The following values are all machine-learning estimates of the named functional's results, rather than calculations or measurements. Some random noise has been added.

The table lists the surrogate HSE06 pair dissociation energy (energy needed to split the neutral pair into isolated neutral defects) for Mg occupying one Cu site as a nearest neighbour of one Sb atom in place of a host O atom in cuprite Cu2O as 0.69 eV.
Density functional theory with surrogate HSE06 puts the pair binding strength (energy by which the neutral pair lies below its separate neutral constituents) for a defect pair in AlAs with Sr occupying one Al site next to C at a site normally held by As at about 0.7 eV.
The value we adopt for the surrogate HSE06 neutral-pair binding energy of the nearest-neighbour configuration of the Sc_i defect and O occupying one Te site in ZnTe is about 1.0 eV.
For the binding energy (cost of moving the two defects far apart, all species neutral) of the nearest-neighbour configuration of P occupying one O site and one Se atom in place of a host O atom in wurtzite ZnO, surrogate HSE06 yields about -0.2 eV.
For an extra Nb atom between lattice sites next to an interstitial Ti atom in TiO2 (P42/mnm) (remark: all defects neutral), we find the surrogate HSE06 defect-pair binding energy to be about -1.1 eV.
The value we adopt for the surrogate HSE06 binding energy (energy released when two neutral defects form a neutral pair) of the nearest-neighbour configuration of an adsorbed Sc atom and the O_Mo substitutional defect in monolayer MoTe2 is 3.5 eV.
Surrogate HSE06 puts the pair dissociation energy (energy needed to split the neutral pair into isolated neutral defects) for CaF2 (Fm-3m) with Re at a site normally held by Ca sitting right next to Sc substituting for Ca at 0.51 eV.
The surrogate HSE06 data give the pair dissociation energy (energy needed to split the neutral pair into isolated neutral defects) for an extra vanadium atom between lattice sites and C at an interstitial site side by side in zircon, ZrSiO4 as 4.4 eV.
Checked the surrogate HSE06 neutral complex binding energy for interstitial Cu as a nearest neighbour of the Li_Hf substitutional defect in Hf0.5Zr0.5O2 in hafnia's polar orthorhombic form, with Hf and Zr in alternate (001) planes and got 5.9 eV.
Our surrogate HSE06 estimate of the binding energy for the 1NN complex of Cr at an interstitial site with one vanadium atom in an interstitial position in CdTe (F-43m) (remark: all defects neutral) is about 3.9 eV.
For one Cr atom in an interstitial position directly beside P at a site normally held by N in wurtzite GaN, the defect binding energy (pair and separate parts all uncharged, positive means bound) at the surrogate HSE06 level of theory is 1.6 eV.
What does surrogate HSE06 give for the pair dissociation energy (energy needed to split the neutral pair into isolated neutral defects) of Na occupying one C site and an extra Cl atom between lattice sites in adjacent positions in the C lattice? about 7.0 eV.
The short answer is that the surrogate HSE06 pair binding strength (energy by which the neutral pair lies below its separate neutral constituents) for the first-neighbour pair formed by substitutional Sc on the Zn site and the Zn monovacancy in ZnSe is 2.6 eV.
Estimated pair binding energy for the nearest-neighbour configuration of Ta at an interstitial site and the F_i defect in rhombohedral LaAlO3 (remark: all defects neutral) (surrogate HSE06): 4.69 eV.
With surrogate HSE06, the binding energy for the Mn interstitial and a single Zn interstitial in adjacent positions in the InGaZnO4 (P2/m) lattice (remark: all defects neutral) is -0.1 eV.
